# Learned estimates of DFT results for materials that may not exist (not first-principles results)

When YBe4SiCl7 (P31) is calculated with ML-r2SCAN+rVV10, the hole mass (along c) is 3.8 m_e.